Rough figures, taken from calculations and perturbed at random

approximate HSE06 gives Al on Zn's site next to a vacancy of Te in zinc-blende ZnTe (remark: Al_Zn–v_Te can rearrange into a lower defect; v_Te can rearrange into a lower defect) an energy lowering upon pairing, Al_Zn(+1) + v_Te(+2) → Al_Zn–v_Te(+3) of -1.27 eV. approximate HSE06 gives the Sr-on-Hf substitution adjacent to the Y-on-Hf substitution in HfZrO4 in Pc (an ordered alloy) a E_B (neutral) of 0.45 eV. approximate HSE06 gives As at a site normally held by Si with interstitial F as its nearest neighbour in low quartz (SiO2) (remark: the host may rearrange around As_Si–F_i(-2); F_i can rearrange into a lower defect) a reaction energy gain for As_Si(-1) + F_i(-1) → As_Si–F_i(-2) of -0.42 eV. approximate HSE06 predicts that a Si atom occupying a Hf site beside a Si atom occupying a Hf site in monoclinic HfO2 has a binding energy with the Fermi level at mid-gap of 0.65 eV. approximate HSE06 gives Be on Ga's site next to O on N's site in wurtzite GaN an energy released by the reaction Be_Ga(-1) + O_N(+1) → Be_Ga–O_N(0) of 0.82 eV. approximate HSE06 gives P occupying one Si site directly beside Sb occupying one Si site in SiGe, ordered as zinc blende (the real alloy is random) (remark: P_Si(+1) can rearrange into a lower defect) a reaction energy gain for P_Si(+1) + Sb_Si(+1) → P_Si–Sb_Si(+2) of 0.03 eV. approximate HSE06 predicts that Ca on Zr's site next to Ge on Zr's site in monoclinic ZrO2 (remark: the host may rearrange around Ca_Zr–Ge_Zr(0); the host may rearrange around Ca_Zr(0)) has a neutral complex dissociation energy of 0.64 eV. approximate HSE06 gives Sb at a site normally held by Sn adjacent to substitutional Zn on the Sn site in rutile SnO2 a binding energy (positive if they attract) (Sb_Sn(+1) + Zn_Sn(-1) → Sb_Sn–Zn_Sn(0)) of 0.31 eV. approximate HSE06 predicts that substitutional Si on the As sublattice paired with a V_Ga vacancy in zinc-blende GaAs (remark: Si_As–v_Ga(0) can rearrange into a lower defect; Si_As–v_Ga can rearrange into a lower defect; v_Ga can rearrange into a lower defect) has an equilibrium binding energy at the valence band's top of 1.09 eV. approximate HSE06 predicts that the Te_As substitutional defect as a nearest neighbour of a vacancy left by a missing Ga atom in In0.5Ga0.5As, with In and Ga in alternate (001) planes (the real alloy is mostly random) (remark: v_Ga can rearrange into a lower defect) has a pair binding energy at total charge -2 of 1.26 eV. approximate HSE06 gives aluminum on the yttrium site next to a F_O substitution in cubic Y2O3 in Ia-3 a binding energy at E_F = the conduction band's bottom of 0.21 eV. approximate HSE06 gives the Si_In-V_O complex in bixbyite In2O3 in Ia-3 a binding energy (positive if they attract) (Fermi level at the conduction band's bottom) of 0.94 eV. approximate HSE06 gives N in place of one C atom paired with a vacant Si site in 3C-SiC (remark: v_Si can rearrange into a lower defect) a binding energy for N_C(+1) + v_Si(-1) + e⁻ → N_C–v_Si(-1) of 2.35 eV. approximate HSE06 gives tin on the gallium site paired with interstitial hydrogen in β-Ga2O3 in C2/m a pair binding energy (Sn_Ga(+1) + H_i(+1) + 2 e⁻ → Sn_Ga–H_i(0)) of -0.22 eV. approximate HSE06 predicts that one La atom in place of a host Zr atom with a vacancy left by a missing O atom as its nearest neighbour in zircon, ZrSiO4 has a pair binding energy for a Fermi level at the host's own trapped electron's level of -0.01 eV. approximate HSE06 predicts that the As_Ge-P_Ge pair in diamond-cubic Ge in Fd-3m has an energy released by the reaction As_Ge(+1) + P_Ge(+1) + e⁻ → As_Ge–P_Ge(+1) of -0.27 eV. approximate HSE06 gives W at a site normally held by In as a nearest neighbour of Ga substituting for Zn in InGaZnO4 in P2/m (an ordered alloy) (remark: Ga_Zn–W_In(+4) may not be converged; W_In(+3) may not be converged) a binding energy of the pair in charge state +4 of -0.94 eV. approximate HSE06 predicts that Te occupying one P site and N occupying one P site on neighbouring sites in zinc-blende GaP (remark: the host may rearrange around N_P–Te_P(-1)) has a stabilization energy of the pair in N_P(0) + Te_P(+1) + 2 e⁻ → N_P–Te_P(-1) of 1.01 eV. approximate HSE06 predicts that a nearest-neighbor pair of P substituting for Si and Al replacing a Si atom in c-Si has a binding energy (positive if they attract) (between neutral defects) of 1.64 eV. approximate HSE06 gives C on N's site next to O on N's site in w-AlN a binding energy (attraction positive) for C_N(+1) + O_N(+1) → C_N–O_N(+2) of -0.55 eV. approximate HSE06 predicts that F on the S site next to a missing S atom in bulk 2H-MoS2 (remark: F_S–v_S(+1) has its parts in two layers) has a complex binding energy, F_S(+1) + v_S(0) → F_S–v_S(+1) of -0.17 eV. approximate HSE06 gives P on In's site next to a vacancy of In in cubic InP in F-43m (remark: P_In–v_In can rearrange into a lower defect; v_In(0) can rearrange into a lower defect; the host may rearrange around v_In(0); v_In can rearrange into a lower defect) a binding energy with pair and constituents neutral of 2.01 eV. approximate HSE06 gives a complex of a single Mo atom replacing W and C on the S sublattice at nearest-neighbour separation in bulk 2H-WS2 a binding energy (positive if they attract) (C_S(-1) + Mo_W(0) → C_S–Mo_W(-1)) of 0.18 eV. approximate HSE06 gives P at a Si site beside Al at a Si site in orthorhombic Si2N2O a binding energy (positive if they attract) (Al_Si(0) + P_Si(+1) → Al_Si–P_Si(+1)) of 0.66 eV.